Calculated results with some random noise added

hexagonal GaN, Li at a site normally held by Ga with substitutional C on the N site as its nearest neighbour by approximate HSE06 (remark: C_N–Li_Ga can rearrange into a lower defect) → pair binding energy for a Fermi level at mid-gap -0.07 eV